Machine-learning estimates, not calculations

Formula	Symmetry	System	Functional	Remark	Result
3C-SiC	F4̄3m	Be_Si–Cl_C pair	estimated DFT-HSE06	-	complex binding energy for n-type limit, EF = Ec (positive means attraction) 3.13 eV
wurtzite GaN	P6₃mc	Na_Ga–Y_Ga pair	estimated DFT-HSE06	-	complex binding energy for neutral defects (positive means attraction) 0.17 eV
β-Si₃N₄	P6₃/m	As_Si–Ge_Si pair	ML-DFT-HSE06	-	complex binding energy for As_Si⁺ + Ge_Si⁰ → (As_Si–Ge_Si)⁺ (positive means attraction) 0 eV
diamond cubic Si	Fd-3m	Sb on Si's site next to interstitial Co	estimated DFT-HSE06	-	complex binding energy for neutral defects (positive means attraction) 0.06 eV
w-AlN	-	Si_N–Sn_Al pair	ML-estimated DFT-HSE06	shallow levels aren't counted	ε(+/0) − Ev 1.77 eV
theta-Al₂O₃	-	Nb_Al–Cᵢ pair	surrogate DFT-HSE06	shallow levels aren't counted	ε(2+/+) − Ev 2.66 eV
beta-Ga2O3	C2/m	N on O's site next to Si on O's site	estimated DFT-HSE06	shallow levels aren't counted	ε(3+/+) − Ev 2.49 eV
titanium oxide TiO₂	I4₁/amd	interstitial tantalum diffusion, anatase, net charge +5	surrogate DFT-r2SCAN	-	migration barrier 2.15 eV
gallium phosphide GaP	F4̄3m	diffusion of phosphorus-site arsenic via phosphorus vacancies, zinc-blende, singly positive	ML-DFT-HSE06	-	migration barrier 2.83 eV
cubic Y₂O₃	-	Cu_Y–Vac_Y pair	surrogate DFT-HSE06	-	complex binding energy for Cu_Y⁻ + Vac_Y³⁻ → (Cu_Y–Vac_Y)⁴⁻ (positive means attraction) -0.04 eV
monoclinic ZrO₂	-	Si_O–Y_Zr pair	surrogate DFT-HSE06	-	complex binding energy for Si_O⁺ + Y_Zr⁻ → (Si_O–Y_Zr)⁰ (positive means attraction) 0.55 eV
sinoite (Si₂N₂O)	-	Nb_Si–P_Si pair	ML-DFT-HSE06	-	complex binding energy for Nb_Si⁻ + P_Si³⁻ → (Nb_Si–P_Si)⁴⁻ (positive means attraction) -0.59 eV